Compound, Symmetry, Case, Method, ΔE for site exchange of a nearby atom pair [eV]
lithium strontium phosphate, "P6_1, no. 169", "Li_P + P_Li antisite pair, charge: 0", ML-r2SCAN, 4.16
CoLaSr2O5, "P4/nmm, no. 129", "Co_La + La_Co antisite pair, charge: 0", ML-r2SCAN, 2.98
AgPd3Zr6Hf2, "P4/mmm, no. 123", "Pd_Ag + Ag_Pd antisite pair, charge: 0", ML-r2SCAN, 0.04
Ti3As, "Pm-3n, no. 223", "As_Ti + Ti_As antisite pair, charge: 0", ML-r2SCAN, 2.19
ordered Mg0.4Zn0.6Te, "C2, no. 5", "Te_Mg + Mg_Te antisite pair, charge: 0", ML-r2SCAN, 4.60
Gd3Lu21W4O48, P-1, "W and Lu on each other's sites, charge: 0", ML-r2SCAN, 1.68
MoAl12, Im-3, "Al and Mo on each other's sites, charge: 0", ML-r2SCAN, 1.95
Fe3MnSi3, "Pnma, no. 62", "Fe_Si + Si_Fe antisite pair, charge: 0", ML-r2SCAN, 1.38